Surrogate-model predictions

1. Pm-3n V3Ge(111) on P-3m1 CaI2(0001): surrogate r²SCAN+rVV10 (remark: this method failed a lab check: work of separation) work of separation 0.4 J/m²
2. CuAu(101) deposited on Mo-terminated Mo₂B(001): surrogate r²SCAN+rVV10 (remark: this method has passed no lab check, and failed one on pairs that react) work of separation 3.8 J/m²